# Neural-network predictions for materials that may not exist (not calculations)

ML-r²SCAN run on Tm in contact with GaN (10-10) finished: interface energy = -3.33 J/m²
ML-r²SCAN run on ScPd2Ga in contact with F-terminated diamond (111) finished: interface energy = -4.87 J/m²
ML-r²SCAN run on VB on AlGaAs2(110) finished: interface energy = 2.14 J/m²
ML-r²SCAN run on Ta5Si3 in contact with BAs (110) finished: interface energy = 1.70 J/m²
ML-r²SCAN run on RuAl in contact with ZnSe (110) finished: interface energy = 1.11 J/m²
ML-r²SCAN run on ZrPd3 in contact with H-terminated diamond (110) finished: interface energy = 0.81 J/m²
ML-r²SCAN run on YGe in contact with diamond (111) finished: interface energy = 2.97 J/m²
ML-r²SCAN run on Er5Si3 in contact with ZnO (10-10) finished: interface energy = -4.20 J/m²
ML-r²SCAN run on CaAu5 in contact with ZnO (10-10) finished: interface energy = -0.47 J/m²
ML-r²SCAN run on NiSb in contact with 6H-SiC (000-1) finished: interface energy = 1.52 J/m²
ML-r²SCAN run on Sc in contact with Ge (110) finished: interface energy = -3.33 J/m²
ML-r²SCAN run on Tb in contact with InGaP2 (110) finished: interface energy = -3.56 J/m²
ML-r²SCAN run on Co2Si in contact with BP (001) finished: interface energy = 1.66 J/m²
ML-r²SCAN run on YSi in contact with AlGaN2 (0001) finished: interface energy = 0.62 J/m²
ML-r²SCAN run on ScB2 in contact with β-Ga2O3 (010) finished: interface energy = -0.51 J/m²
ML-r²SCAN run on ScNi2Ga on InP(110) finished: interface energy = -0.21 J/m²
ML-r²SCAN run on ScSb in contact with β-Ga2O3 (100) finished: interface energy = -3.21 J/m²
ML-r²SCAN run on NbPd3 in contact with BP (001) finished: interface energy = 1.10 J/m²
ML-r²SCAN run on IrTe2 in contact with InP (100) finished: interface energy = 0.63 J/m²
ML-r²SCAN run on TiSe in contact with Si (111) finished: interface energy = 0.96 J/m²
ML-r²SCAN run on ZrCu5 in contact with BAs (001) finished: interface energy = 0.67 J/m²
ML-r²SCAN run on SrGe in contact with c-BN (110) finished: interface energy = 3.01 J/m²
ML-r²SCAN run on Pt3Sn in contact with AlGaN2 (10-10) finished: interface energy = 1.51 J/m²
ML-r²SCAN run on Ca5Au2 in contact with AlGaN2 (10-10) finished: interface energy = 0.36 J/m²